| Formula | Functional | Remark | Result |
|---|---|---|---|
| AlCa on amorphous SiO2 | ML-DFT-r2SCAN | a learned potential made the glass; this method failed a lab check | effective gate work function φm,eff 2.97 eV |
| Ni(111) on SiC(11−20) (4H structure) | ML-r2SCAN+rVV10 | this method failed a lab check | W_sep 3.38 J/m^2 |
| P4/nmm ZrS(001) on Fd-3m Ge(111) | ML-r2SCAN+rVV10 | this method failed a lab check | W_sep 1.08 J/m^2 |
| P-3m1 Sc2C(0001) on Fm-3m TiC(100) | ML-r2SCAN+rVV10 | this method failed a lab check | W_sep 3.03 J/m^2 |